Estimated by a model fitted to DFT

surrogate r²SCAN+rVV10 predicts that P-62m Pt2Ge(10-11) on Pmn21 AgCd2GaS4(100) (remark: this method failed a lab check: work of separation) has a work of separation W_sep of 1.46 J/m².